crystal, symmetry, functional, density of states effective mass of holes [m_e]
magnesium ditantalate, "P321, No. 150", ML-r2SCAN meta-GGA, 4.9
Mn2PCaO6, "R3, No. 146", ML-r2SCAN+U, 11.2